Rough figures, taken from calculations and perturbed at random.

System: the complex formed by Ta on the Hf site and Ga on the Hf site (TaHf–GaHf) in hafnium zirconate (HfZrO₄) (Pc, no. 7, compositionally ordered alloy); functional: approximate DFT-HSE06; binding energy (positive if they attract) (between neutral defects): about 4.3 eV.
For Sb on GaP(001) (remark: this method failed a lab check: a barrier's change between two contacts on one III–V crystal; this method failed a lab check: a barrier's change between two nitrides or other such compounds on Si or Ge), approximate r2SCAN with HSE06 band edges gives the hole barrier as about 0.9 eV.
Note on a Σ = 13 (320) CSL boundary in molybdenum (second configuration) containing one carbon impurity in each of interstices 1 and 2: segregation energy per defect with approximate r2SCAN (Ansatz, on a learned potential's structure, grain ang: 15, mesh ang: 32, relaxed ang: 10) is about -2.34 eV.
For the Os impurity in Ag at T = 450 K, approximate DFT-r2SCAN gives the segregation energy at the deepest site as -0.06 eV.
Modelling substitutional In on Ge site 4 of plane 3, with 3 Ge and 1 Si nearest neighbors, in sample 3 of an amorphous Ti₀.₃₃(Si,Ge)0.67 contact to Si₀.₅Ge₀.₅ with approximate r2SCAN (VASP, relaxed, spin orbit: False), one finds that the segregation energy from the bulk is about -0.42 eV.
The approximate r2SCAN+rVV10 with HSE06 band edges valence offset (film less substrate) for antifluorite Na₂Te(111)/rhombohedral Ga₂O₃(0001) is 1.4 eV.
The approximate DFT-HSE06 result for the top of the highest hop in which the guest moves of F migration by the vacancy mechanism in LiTaO3 (R3c, rhombohedral, on O's site, paired with a vacancy of O, charge +1) is about 2.38 eV.
In approximate r2SCAN with HSE06 band edges, the hole barrier associated with the Pt₃Zn/diamond(100) interface (remark: this method failed its lab check) is about 0.44 eV.
For the shift of the band offsets (Al0.5Ga0.5As less GaAs) of Al- or Ga-site B at the Al₀.₅Ga₀.₅As-on-GaAs(001) interface (0.78 x 10^14 cm^-2), approximate DFT-r2SCAN yields about 0.01 eV.
